Estimates, from a fitted model

# ML-estimated static dielectric constant; ML-estimated bandgap [electronvolts]; ML-estimated Vickers hardness H_V [HV]; ML-estimated enthalpy of formation [eV/atom]; ML-estimated electronic dielectric constant
Cd2SF10: 5.8, 7.1, 130, -2.23, 2.0
Ba3BeNb2O9: 33, 3.7, 900, -3.20, 4.5
ScO(NO3): 9, 4.4, 210, -1.66, 3.2
Sr3Dy2O5Cl2: 15, 5.2, 360, -3.42, 3.5
Pb7Sc6Al2O19 (lead scandium aluminum oxide) (P6_3/mmc): 51, 3.4, 540, -2.67, 5.3
Sr7Nb7NO23: 54, 3.3, 786, -3.11, 4.6
Ba9CaGe4O18: 15, 4.9, 480, -2.86, 3.5
ErYTa2O8 (erbium yttrium tantalum oxide): 17, 4.9, 555, -3.56, 4.4
BBr3O9 (R-3): 6.7, 4.8, 250, -0.30, 3.4
Er3V5S12: 16, 0.71, 470, -1.56, 9
TaTeBr3: 9, 1.2, 130, -0.86, 6.4
SmFeS3: 22, 0.74, 340, -1.48, 10
Eu2ZnSi2TeS6 (P-42_1m): 10, 2.4, 270, -1.41, 5.2
HfSn2Se4S2: 22, 1.2, 160, -0.84, 9
CaHf2PbO6 (calcium hafnium lead oxide) (P4mm): 65, 4.0, 785, -3.19, 4.8
NdTaSnO6 (neodymium tantalum tin oxide): 22, 4.0, 800, -2.98, 4.2
K6Ti2Se6O: 7.8, 2.3, 120, -1.56, 3.7
Ni3PbCl8 (nickel lead chloride): 6.8, 3.1, 140, -1.07, 3.8
TlNiF3 (thallium nickel fluoride): 10, 4.3, 180, -2.09, 3.1
HoGa3(BS3)4: 10, 2.9, 410, -0.89, 5.4
Pb2CF2O3: 31, 4.3, 160, -1.78, 3.7
CeTaBiO6 (cerium tantalum bismuth oxide) (Pbcn): 45, 2.6, 657, -2.82, 5.4
Na5H7(Te2O9)2: 8, 3.7, 220, -1.38, 2.7
Be0.34Ca0.66Se (beryllium calcium selenide): 11, 3.5, 260, -1.75, 5.2
Er2Ti4B4O17: 17, 3.6, 1000, -3.19, 4.1
Cd0.84Zn0.16As2: 17, 1.0, 330, -0.10, 11
AgBiTeMoO8: 26, 2.6, 400, -1.33, 5.2
YFeS3 (yttrium iron sulfide): 18, 0.8, 310, -1.47, 9
Pb0.8Cd0.2F2 (lead cadmium fluoride) (Fm-3m): 24, 5.4, 150, -2.35, 3.1
ZnV2CoO7 (P21/c): 11, 1.8, 627, -2.09, 4.5
Cr2GdGaO6: 18, 3.0, 1400, -2.74, 4.7
Ba2TbNb0.9V0.1Ce0.018O6.04: 40, 3.4, 751, -3.39, 4.5